Estimated by a model fitted to DFT

When P-6m2 WN(10-12) on P42/mnm MgF2(110) is calculated with ML-predicted r2SCAN+rVV10 (remark: this method failed a lab check: work of separation), the work of separation (WoS) is 0.92 J/m2.

We ran ML-predicted r2SCAN+rVV10 on P42/mnm TaO2(110) on P-6m2 WN(10-10) and found that its work of separation (WoS) is 1.78 J/m2.

We ran ML-predicted r2SCAN+rVV10 on Pm$\bar{3}$m HoTl(100) with a C2/m CoGe(100) overlayer and found that its work of separation (WoS) is 3.5 J/m2.

When Pm-3m TbHg(111) on Fm-3m Ca(111) is calculated with ML-predicted r2SCAN+rVV10, the work of separation (WoS) is 1.57 J/m2.

When CoAl(110) on top of TiSi$_{2}$(111) (C49 structure) is calculated with ML-predicted r2SCAN+rVV10 (remark: this method has passed no lab check, and failed one on pairs that react), the interfacial cleavage energy is 3.12 J/m2.

When R$\bar{3}$m Bi$_{2}$Te$_{2}$S(0001) with an I4/mcm Ir$_{3}$Si(001) overlayer is calculated with ML-predicted r2SCAN+rVV10 (remark: this method failed a lab check: work of separation), the work of separation (WoS) is 1.42 J/m2.

We ran ML-predicted r2SCAN+rVV10 on R$\bar{3}$m Sr$_{3}$P$_{2}$O$_{8}$(0001) with a P6/mmm AlB$_{2}$(0001) overlayer (remark: this method failed a lab check: work of separation) and found that its work of separation (WoS) is 0.47 J/m2.

When P4$_{2}$/mnm Ti$_{2}$N(210) with a R$\bar{3}$m PdCoO$_{2}$(01$\bar{1}$2) overlayer is calculated with ML-predicted r2SCAN+rVV10, the work of separation (WoS) is 3.89 J/m2.

When R-3c TeO3(10-11) on Cmc21 Si2N2O(010) is calculated with ML-predicted r2SCAN+rVV10, the work of separation (WoS) is 3.36 J/m2.

When Fm$\bar{3}$m Au(110) with a P4/mmm TaRu(101) overlayer is calculated with ML-predicted r2SCAN+rVV10, the work of separation (WoS) is 3.34 J/m2.

When Ia$\bar{3}$ Dy$_{2}$O$_{3}$(110) with a Fm$\bar{3}$m VH$_{2}$(110) overlayer is calculated with ML-predicted r2SCAN+rVV10 (remark: this method failed a lab check: work of separation), the work of separation (WoS) is 1.68 J/m2.

When I$\bar{4}$2d AgInTe$_{2}$(001) with a P4/nmm TaMoN(001) overlayer is calculated with ML-predicted r2SCAN+rVV10 (remark: this method failed a lab check: work of separation), the work of separation (WoS) is 0.87 J/m2.

When Fm-3m MgS(100) on Pnma Sr2Sn(100) is calculated with ML-predicted r2SCAN+rVV10, the work of separation (WoS) is 0.57 J/m2.

We ran ML-predicted r2SCAN+rVV10 on P6$_{3}$/mmc Ti$_{2}$GaN(0001) with a Pm$\bar{3}$m FeRh(100) overlayer and found that its work of separation (WoS) is 4.34 J/m2.

When Fd$\bar{3}$m YNi$_{2}$(100) with an I4/mcm Mo$_{5}$Si$_{3}$(100) overlayer is calculated with ML-predicted r2SCAN+rVV10, the work of separation (WoS) is 4 J/m2.

We ran ML-predicted r2SCAN+rVV10 on Pm-3m LiTl(110) on Pm-3m RuAl(110) and found that its work of separation (WoS) is 2.42 J/m2.